Surrogate-model predictions

| Formula | Symmetry | Case | Method | Binding energy of the complex (Ca_Al′ + Se_N^• → (Ca_Al–Se_N)^×, energy cost of separating the pair) [eV] |
|---|---|---|---|---|
| wurtzite AlN | P63mc | Ca on Al's site next to Se on N's site | ML-estimated HSE06 hybrid DFT | 0.59 |